β-AlGaO3/β-Al0.75Ga1.25O3 on β-Ga2O3(001) by an ML model of a dielectric-dependent hybrid + spin-orbit coupling (remark: this method failed a lab check) → electron barrier from the first layer into the second -0.27 eV
Ca2TbNi2As2 in R-3m, no. 166, (0001) face by ML-DFT (r2SCAN) → work function 3.28 eV